VCo2Ni (P4/mmm), (111) surface | ML-RPBE | RPBE-calculated hydrogen adsorption energy ΔE_H*: -0.66 eV
(001) Fe5Co5Se8 surface (#14) | ML-BEEF-vdW, on RPBE's structures | ΔE_OOH* (BEEF-vdW): 4.25 eV
(010) CaMg2Ni9Pd2Rh4 surface (#65) | ML-r2SCAN meta-GGA | H adsorption energy (r2SCAN): -0.66 eV
(110) Ta2Cr3Cu6Pd24 surface (#123) | ML-r2SCAN meta-GGA | O adsorption energy (r2SCAN): -0.58 eV
(001) CaCrC surface (#129) | ML-RPBE | RPBE-calculated oxygen adsorption energy ΔE_O*: -2.40 eV
(001) Mg4RhZn3 surface (#123) | an ML model of the study of adsorption in HSE06+D4 (starting from r2SCAN's structures) | ΔE_ads of H (HSE06-D4): -0.19 eV
(110) Fe2RuGa surface (#216) | ML-r2SCAN meta-GGA | S adsorption energy (r2SCAN): -2.42 eV
(100) BAl6 surface (#12) | ML-r2SCAN meta-GGA | r2SCAN E_ad(H2O): -0.50 eV
(0001) Co3Ta surface (#187) | ML-RPBE | energy of adsorption of OH (GGA-RPBE): -0.77 eV
(101) LuIrGe surface (#62) | ML-RPBE | RPBE-calculated carbon adsorption energy ΔE_C*: 2.41 eV
(011) InCo2Re surface (#71) | ML-RPBE | RPBE-calculated hydrogen adsorption energy ΔE_H*: -0.37 eV
(301) LaNiP surface (#139) | ML-RPBE | RPBE-calculated carbon adsorption energy ΔE_C*: 2.31 eV
(111) ZrNbTe surface (#129) | ML-r2SCAN meta-GGA | H adsorption energy (r2SCAN): -0.94 eV
GaPt4Cu11 (I4/mmm), (111) surface | ML-r2SCAN meta-GGA | O adsorption energy (r2SCAN): 0.69 eV
(102) CoNiGa2 surface (#123) | an ML model of the study of adsorption in HSE06 (starting from r2SCAN's structures) | E_ads(O) from HSE06: 0.48 eV
(011) Pt6Ge3Bi surface (#38) | ML-RPBE | RPBE-calculated hydrogen adsorption energy ΔE_H*: -0.31 eV
(110) RuV3O9 surface (#15) | ML-RPBE | RPBE-calculated hydrogen adsorption energy ΔE_H*: -0.70 eV
C7H5Cl3O (P21/c), (201) surface | ML-RPBE | RPBE-calculated hydrogen adsorption energy ΔE_H*: 0.84 eV
(0001) YTa4N3 surface (#194) | ML-RPBE | RPBE-calculated nitrogen adsorption energy ΔE_N*: -1.36 eV
(0001) Ta2AlC surface (#194) | an ML model of the study of adsorption in HSE06 (starting from r2SCAN+rVV10's structures) | E_ads(H) from HSE06: -1.33 eV
(112) CaTl2Se4 surface (#70) | ML-RPBE | RPBE-calculated hydrogen adsorption energy ΔE_H*: 0.25 eV
(0001) TiAgSi surface (#189) | ML-RPBE | RPBE-calculated hydrogen adsorption energy ΔE_H*: -0.41 eV
(11-20) YCo6S8 surface (#148) | ML-RPBE | RPBE-calculated oxygen adsorption energy ΔE_O*: 0.81 eV
Ba11Bi16Pt7Au (P-31m), (2-1-12) surface | ML-RPBE | energy of adsorption of OH (GGA-RPBE): -0.64 eV